A fitted model's guesses for possibly hypothetical materials (not first-principles results)

RuAl(110)/1L MoS₂ junction / ML-r2SCAN+rVV10 / energy per unit area to separate the interface into unrelaxed slabs: 1.64 J/m²
Pt(100)/1L MoTe₂ junction / ML-r2SCAN+rVV10 / energy per unit area to separate the interface into unrelaxed slabs: 1.73 J/m²
monolayer InSe on Td-MoTe2 / ML-r2SCAN+rVV10 / energy per unit area to separate the interface into unrelaxed slabs: 0.23 J/m²
MoSi₂(110)/1L MoSi₂N₄ junction / ML-r2SCAN+rVV10 / energy per unit area to separate the interface into unrelaxed slabs: 0.38 J/m²
Zn(101̄0)/1L ZrSe₃ junction / ML-r2SCAN+rVV10 / energy per unit area to separate the interface into unrelaxed slabs: 0.66 J/m²
RhTe₂/1L PdSe₂ junction / ML-r2SCAN+rVV10 / energy per unit area to separate the interface into unrelaxed slabs: 0.33 J/m²
TiS₂/1L GaSe junction / ML-r2SCAN+rVV10 / energy per unit area to separate the interface into unrelaxed slabs: 0.25 J/m²
monolayer WSe2 on TiN(100) / ML-r2SCAN+rVV10 / energy per unit area to separate the interface into unrelaxed slabs: 0.64 J/m²
Cd(0001)/1L SnS₂ junction / ML-r2SCAN+rVV10 / energy per unit area to separate the interface into unrelaxed slabs: 0.55 J/m²
W(111)/1L PdS₂ junction / ML-r2SCAN+rVV10 / energy per unit area to separate the interface into unrelaxed slabs: 5.79 J/m²
CoSi₂(111)/1L ZrSe₂ junction / ML-r2SCAN+rVV10 / energy per unit area to separate the interface into unrelaxed slabs: 0.69 J/m²
PtTe/1L MoSi₂N₄ junction / ML-r2SCAN+rVV10 / energy per unit area to separate the interface into unrelaxed slabs: 0.30 J/m²
Hf(101̄0)/1L MoTe₂ junction / ML-r2SCAN+rVV10 / energy per unit area to separate the interface into unrelaxed slabs: 1.74 J/m²
CoSi₂(110)/1L MoSe₂ junction / ML-r2SCAN+rVV10 / energy per unit area to separate the interface into unrelaxed slabs: 0.66 J/m²
monolayer α-In2Se3 (octahedral In down) on HfN(100) / ML-r2SCAN+rVV10 / energy per unit area to separate the interface into unrelaxed slabs: 2.49 J/m²
Cu(110)/1L InSe junction / ML-r2SCAN+rVV10 / energy per unit area to separate the interface into unrelaxed slabs: 0.86 J/m²
Mg(101̄0)/1L GeS junction / ML-r2SCAN+rVV10 / energy per unit area to separate the interface into unrelaxed slabs: 0.78 J/m²
monolayer GeS on Pb(100) / ML-r2SCAN+rVV10 / energy per unit area to separate the interface into unrelaxed slabs: 0.42 J/m²
Zn(0001)/1L SnS junction / ML-r2SCAN+rVV10 / energy per unit area to separate the interface into unrelaxed slabs: 0.54 J/m²
monolayer GeSe on Hf(0001) / ML-r2SCAN+rVV10 / energy per unit area to separate the interface into unrelaxed slabs: 4.47 J/m²
Rh(111)/1L ZrNCl junction / ML-r2SCAN+rVV10 / energy per unit area to separate the interface into unrelaxed slabs: 0.45 J/m²
monolayer ZrS2 on Ag(100) / ML-r2SCAN+rVV10 / energy per unit area to separate the interface into unrelaxed slabs: 0.88 J/m²
monolayer MoSSe (Se side down) on In(001) / ML-r2SCAN+rVV10 / energy per unit area to separate the interface into unrelaxed slabs: 0.41 J/m²
Au(100)/1L ZrS₃ junction / ML-r2SCAN+rVV10 / energy per unit area to separate the interface into unrelaxed slabs: 0.63 J/m²